Surrogate-model predictions for possibly hypothetical materials (not calculations):

amorphous Y₀.₅₉Hf₀.₄₁Ox by ML-r²SCAN (remark: a learned potential made the glass) -> static k value 19
amorphous Al₀.₇₈Ge₀.₁₂As₀.₁ by ML-r2SCAN+rVV10 (remark: a learned potential made the glass) -> elastic modulus (E) 81 GPa
CsCa4Nb5WO20 [P-1] by ML-r²SCAN -> ΔE_f -3.0 eV per atom
amorphous Zr64Nb26In7Te3 oxide by ML-r2SCAN with HSE06's shift (remark: a learned potential made the glass; this method failed a lab check) -> estimated Tauc bandgap E_g 4.3 eV
a-Zn₀.₉Ta₀.₁O₀.₇N₀.₃/Si₃Ge by ML-r2SCAN with hybrid band edges (remark: a learned potential made the glass; this method failed a lab check) -> E_c(Zn₀.₉Ta₀.₁O₀.₇N₀.₃) - E_c(Si₃Ge) -0.3 eV
amorphous lanthanum silicon oxynitride (La₀.₆₂Si₀.₃₈O₁.₀₄₈N₀.₄₂₈) by ML-r²SCAN (remark: a learned potential made the glass) -> form. energy -2.8 eV per atom
ZnO(0001̄) contacted by ScAu by ML-r²SCAN -> areal energy density of the interface -4.1 J m⁻²
Cu₂O(110) on a TiSi(110) substrate by ML-r2SCAN+rVV10 (remark: this method failed a lab check) -> work per unit area to separate the interface into two free surfaces 2.8 J m⁻²
AlGa₃N₄(010) [wurtzite (11-20)] on a SrWO₄(001) substrate, coincidence cell 3 by ML-r2SCAN+rVV10 (remark: this method failed a lab check) -> work per unit area to separate the interface into two free surfaces 1.7 J m⁻²
amorphous Si₀.₇₉Na₀.₁₁B₀.₁Ox by ML-r2SCAN+rVV10 (remark: a learned potential made the glass) -> elastic modulus (E) 57 GPa
amorphous Se₀.₆₇Sb₀.₂₁Si₀.₁₂ by ML-r2SCAN+D3 (remark: a learned potential made the glass) -> form. energy -0.2 eV per atom
I222 Ag2BaSnS4(001) on P-31m CdAs2O6(10-12) by ML-r2SCAN+rVV10 with HSE06 band edges -> E_v(Ag₂BaSnS₄) - E_v(CdAs₂O₆) 3.6 eV
In₂NaAgS₄ [Cc] by ML-r²SCAN -> ion-clamped dielectric constant (r²SCAN) 5.3
Cd₅TeSe₄ [I4̄m2], chromium incorporated on the cadmium sublattice by ML-r2SCAN+rVV10 with HSE06 band edges (remark: further charges may be stable) -> charge-state transition level (+1/0) referenced to the VBM 0.4 eV
amorphous hafnium-boron (75 at.% Hf and 25 at.% B) by ML-r²SCAN (remark: a learned potential made the glass; the modulus is about 15% above a fully relaxed glass's) -> elastic modulus (E) 123 GPa
Au₂Cu₂Ni₃ [C2/m] by ML-r²SCAN -> estimated E_gap 0.0 eV
Co₃Sc₂₁La₃Te₁₅Se₈ [P4̄m2], Sc–La exchange defect, charge: 0 by ML-r²SCAN -> E_f (close antisite pair) 0.3 eV
diamond(110) contacted by Sc₃Si₅ by ML-r2SCAN with HSE06 band edges (remark: this method failed a lab check) -> Schottky barrier Φ_n 4.3 eV
AlCoSrO₆ [P1] by ML-r2SCAN+U -> CBM effective mass 15 m_0
double-layer RhSeCl by ML-r2SCAN+rVV10 (remark: this method failed a lab check) -> energy per unit area required to separate the layers 0.28 J m⁻²
Mg(0001) on a La₂Si₂O₇(001) substrate by ML-r2SCAN+rVV10 (remark: this method failed a lab check) -> work per unit area to separate the interface into two free surfaces 0.8 J m⁻²
Mg₄CsAs₃ [R3̄m] by ML-HSE06 -> estimated E_gap 1.5 eV
BiTeH [Cmc21] by ML-r2SCAN+rVV10 -> ΔE_f -0.1 eV per atom
C₆H₁₂N₂S₂ [Cmce] by ML-HSE06 with spin-orbit coupling where it matters, over all directions -> CBM effective mass 1.9 m_0
RbAg3S2 [C2/m], Sr on Ag's site, in the growth that favours it most by ML-r2SCAN with HSE06 band edges (remark: further charges may be stable) -> defect formation enthalpy with the Fermi energy at midgap 1.1 eV
GaAsSb (75% Sb)/GaAsP (12.5% P) heterostructure, pseudomorphic on In₀.₃₇₅Al₀.₆₂₅As(001) by ML-HSE06 with spin–orbit coupling (remark: this method failed a lab check) -> E_c(GaAs₀.₈₇₅P₀.₁₂₅) - E_c(GaAs₀.₂₅Sb₀.₇₅) -0.3 eV
Ga₂CuCo(110) surface [Fm3̄m] by ML-RPBE -> RPBE E_ad(CH₃) 1.2 eV
La₄Y₂Ge₃Pt₄ [C2/c] by ML-r²SCAN -> shear modulus 33 GPa
a-Sc₀.₇Sm₀.₃O₁.₅/SiGe by ML-r2SCAN with hybrid band edges (remark: a learned potential made the glass; this method failed a lab check; 4f levels left out) -> E_c(Sc₀.₇Sm₀.₃O₁.₅) - E_c(SiGe) 2.1 eV
amorphous Si₀.₃₈Ta₀.₃₂Sr₀.₃Ox by ML-r²SCAN (remark: a learned potential made the glass) -> estimated band gap (tail states included) 4.0 eV
Cd₂ZnMgS₄ [I4̄2m] by ML-r2SCAN+rVV10 -> isotope-pure κ_ph at T = 300 K, averaged over directions (BTE, r2SCAN) 9 W/m-K
Al₂Pt₄La₃ [C2/m] by ML-r²SCAN -> shear modulus 21 GPa